Machine-learning estimates (not first-principles results)

CrNb2Ta (P4/mmm) by ML-r²SCAN => predicted fundamental gap including spin–orbit effects 0.0 eV
Mg2SiTe2Se2 (P321) by ML-r2SCAN+rVV10 => predicted lowest direct bandgap 1.9 eV
HgAg2SiSe2S2 (C2) by ML-r²SCAN => sum of IR intensities 2379 km/mol
BeMn3P4 (Pm) by ML-r²SCAN => absolute DOS spin polarization at EF 0 %
Cd2Zn4K3O6 (C2/m) by ML-r²SCAN => average sound velocity 2.6 km s⁻¹
MgLiCu2 (Cm) by ML-r²SCAN => interband imaginary permittivity ε″ at 2 eV 6.1
Ca4TePt4Se3O24 (C2/c) by ML-r²SCAN => F_vib(50 K) 74 meV/atom
PtMoO4 (I41md) by ML-r²SCAN => constant-volume specific heat (Cv, 298 K) 0.31 J/g·K